| Formula | Space group | Functional | Estimated energy gap including spin-orbit interaction [eV] |
|---|---|---|---|
| NiPt₃S₄ | #84 | ML-hybrid DFT (HSE06) | 1.17 |